Surrogate-model predictions

We ran ML-r²SCAN+rVV10 on the interface between Hf(0001) and In2O3(0001) (corundum type) (remark: this method failed a lab check: a work of adhesion's change between two substrates) and found that its interface separation energy is 4.9 J m⁻².
When the monoclinic CuAl(001)/half-Heusler LiAlSi(110) interface is calculated with ML-r²SCAN+rVV10 (remark: this method failed a lab check: work of separation), the work of separation per unit area is 2.12 J m⁻².
We ran ML-r²SCAN+rVV10 on P6322 Ni3N(0001) on Fd-3m Ge(111) (remark: this method failed a lab check: work of separation) and found that its work of separation per unit area is 3.04 J m⁻².
We ran ML-r²SCAN+rVV10 on the hexagonal Mn5Ge3(10-10)/tetragonal InGaSb2(100) [zincblende (110)] interface (remark: this method failed a lab check: work of separation) and found that its work of separation per unit area is 1.32 J m⁻².